{"formula": "RhMoPtTi", "sg": "#99", "xc": "ML-r2SCAN meta-GGA", "plasma frequency [eV]": 5.05}
{"formula": "Al2Mg2O5", "sg": "#12", "xc": "ML-r2SCAN meta-GGA", "bulk modulus [GPa]": 173}
{"formula": "OsCs2COBr5(301) surface", "sg": "#62", "case": "from the bulk band edges", "xc": "ML-HSE06 hybrid DFT", "ionization potential [eV]": 6.56}
{"formula": "SnCaAs2", "sg": "#122", "case": "samarium dopant on a calcium site (Sm_Ca)", "xc": "ML-HSE06 hybrid DFT", "remark": "further charges may be stable; 4f levels left out", "transition level above valence band (+1/0) [eV]": 1.31}
{"formula": "MgBa4Se5", "sg": "#166", "xc": "ML-r2SCAN+rVV10", "remark": "without LO-TO splitting", "highest zone-center phonon [cm-1]": 221}
{"formula": "SrAg2SiS4", "sg": "I222", "xc": "ML-HSE06 hybrid DFT", "electronic permittivity": 5.45}
{"formula": "Ta2Ra6O11", "sg": "#186", "xc": "ML-HSE06 hybrid DFT", "electronic permittivity": 3.70}
{"formula": "Zr3SrN4", "sg": "#139", "case": "neutral vacancy on the nitrogen sublattice (V_N), N-rich", "xc": "ML-r2SCAN meta-GGA", "formation energy [eV]": 3.29}
{"formula": "VTi2O6", "sg": "#84", "xc": "ML-r2SCAN meta-GGA", "bulk modulus [GPa]": 201}
{"formula": "single-layer GaTe in contact with Ti3C2Cl2", "xc": "ML-r2SCAN+rVV10 with HSE06 band edges", "remark": "this method failed a lab check", "electron barrier [eV]": 1.04}
{"formula": "non-crystalline Se0.51Ge0.32Te0.17", "xc": "ML-r2SCAN+rVV10", "remark": "a learned potential made the glass", "Young's modulus [GPa]": 17.5}
{"formula": "Zn3V2O8 (trizinc divanadate)", "sg": "#18", "xc": "ML-r2SCAN meta-GGA", "bulk modulus [GPa]": 109}
{"formula": "VRu2Si(100) surface", "sg": "#225", "xc": "ML-r2SCAN meta-GGA", "work function [eV]": 4.00}
{"formula": "CSiTe homobilayer", "xc": "ML-r2SCAN+rVV10", "remark": "this method failed a lab check", "work of separation [J/m²]": 0.328}
{"formula": "ReHfBa2N5", "sg": "#129", "xc": "ML-r2SCAN meta-GGA", "predicted band gap [eV]": 0.94}
{"formula": "C2O", "sg": "#63", "xc": "ML-r2SCAN+D4", "bulk modulus [GPa]": 78}
{"formula": "single-layer MoS2 in contact with Bi (0001)", "xc": "ML-r2SCAN+rVV10", "unrelaxed work of separation [J/m²]": 0.30}
{"formula": "non-crystalline silicon strontium yttrium oxynitride (Si0.51Sr0.4Y0.09O1.17N0.257)", "xc": "ML-r2SCAN meta-GGA", "remark": "a learned potential made the glass", "predicted gap with tail states [eV]": 3.40}
{"formula": "non-crystalline Al0.48Si0.43Ti0.09O1.76", "xc": "ML-r2SCAN meta-GGA", "remark": "a learned potential made the glass", "formation energy [eV/atom]": -3.02}
{"formula": "Ac5GaC2SeN", "sg": "P-3m1", "case": "(01-11) surface", "xc": "ML-r2SCAN meta-GGA", "work function [eV]": 2.44}
{"formula": "TaMgLaSrO6", "sg": "#216", "xc": "ML-r2SCAN meta-GGA", "predicted band gap [eV]": 4.24}
{"formula": "GeRu2O6", "sg": "#13", "case": "temperature: 300", "xc": "ML-r2SCAN meta-GGA", "mean lattice thermal conductivity with one isotope of each element at 300 K by the Boltzmann equation in r2SCAN [W/(m K)]": 22.7}
{"formula": "Mn4SbO8", "sg": "#12", "xc": "ML-r2SCAN+U", "bulk modulus [GPa]": 99}
{"formula": "CdAg6Ge4Rh2Au18", "sg": "P2/m", "xc": "ML-r2SCAN meta-GGA", "resistivity at 300 K [μΩ cm]": 18.5}